Machine-learning estimates, not calculations

Calculations on vacancy-mediated B diffusion on the Ni sublattice in orthorhombic nickel monosilicide [Pnma, #62] with ML-r²SCAN yield a migration barrier of 2.02 eV.

With ML-r²SCAN, we obtain for vacancy-mediated Ba diffusion on the Si sublattice in fluorite-type nickel disilicide [Fm-3m, #225] a migration barrier of 2.23 eV.

Calculations on Ti migration by the vacancy mechanism in Y2O3 [Ia-3] (bixbyite, on Y's site, paired with a vacancy of Y, charge -4) with estimated r²SCAN yield a migration barrier of 2.5 eV.

With ML-predicted HSE06, we obtain for diffusion of interstitial Co in orthorhombic disilicon dinitride oxide [Cmc2_1, #36] (q=+3) a migration barrier of 0.67 eV.

With surrogate r²SCAN, we obtain for vacancy-mediated Co diffusion on the N sublattice in titanium nitride a migration barrier of 4.38 eV.

With surrogate r²SCAN, we obtain for vacancy-mediated Fe diffusion on the Mg sublattice in magnesium oxide (q=-2) a migration barrier of 1.91 eV.

With ML-r²SCAN, we obtain for Sb migration by the interstitial mechanism in WSe2 [P63/mmc] (bulk 2H, charge +1) a migration barrier of 1.13 eV.

Calculations on vacancy-mediated Ti diffusion on the C sublattice in 4H-silicon carbide [P6_3mc, #186] (q=0) with ML-estimated HSE06 yield a migration barrier of 5.1 eV.

Calculations on diffusion of interstitial P in α-quartz germanium dioxide [P3_121, #152] (q=+3) with estimated HSE06 yield a migration barrier of 1.63 eV.

With ML-r²SCAN, we obtain for diffusion of interstitial Fe in ordered zinc-blende Si0.5Ge0.5 [F-43m, #216] (q=+2) a migration barrier of 0.68 eV.

Calculations on vacancy-mediated Br diffusion on the N sublattice in zinc-blende boron nitride [F-43m, #216] (q=-1) with ML-estimated r²SCAN yield a migration barrier of 7.46 eV.

Calculations on diffusion of interstitial F in niobium with ML-predicted r²SCAN yield a migration barrier of 0.8 eV.

Calculations on Pt migration by the interstitial mechanism in LiTaO3 [R3c] (rhombohedral, charge 0) with surrogate HSE06 yield a migration barrier of 1.31 eV.

With surrogate HSE06, we obtain for diffusion of interstitial Lu in bixbyite indium oxide [Ia-3, #206] (q=+3) a migration barrier of 1.55 eV.

With ML-estimated HSE06, we obtain for diffusion of interstitial Ca in zircon-type ZrSiO4 [I4_1/amd, #141] (q=+2) a migration barrier of 0.3 eV.

With ML-HSE06, we obtain for diffusion of interstitial Mn in diamond-cubic carbon [Fd-3m, #227] (q=+2) a migration barrier of 2.06 eV.

Calculations on diffusion of interstitial Te in garnet YAG [Ia-3d, #230] (q=0) with ML-r²SCAN yield a migration barrier of 0.77 eV.

Calculations on vacancy-mediated Ag diffusion on the Zn sublattice in zinc telluride (q=-1) with estimated r²SCAN yield a migration barrier of 1.3 eV.

With ML-r²SCAN, we obtain for Pd migration by the interstitial mechanism in InGaAs2 [P-4m2] (ordered zinc-blende, charge +1) a migration barrier of 0.28 eV.

With ML-predicted r²SCAN, we obtain for diffusion of interstitial C in tetragonal zirconia [P4_2/nmc, #137] (q=0) a migration barrier of 1.84 eV.

With ML-estimated HSE06, we obtain for diffusion of interstitial Cu in polar orthorhombic hafnium oxide [Pca2_1, #29] (q=0) a migration barrier of 1.24 eV.

Calculations on vacancy-mediated C diffusion on the O sublattice in bixbyite scandium oxide [Ia-3, #206] (q=0) with ML-r²SCAN yield a migration barrier of 2 eV.

Calculations on Zn migration by the vacancy mechanism in Mo [Im-3m] (bcc, on Mo's site, paired with a vacancy of Mo) with ML-predicted r²SCAN yield a migration barrier of 1.49 eV.

With ML-HSE06, we obtain for diffusion of interstitial O in gallium nitride (q=-2) a migration barrier of 1.46 eV.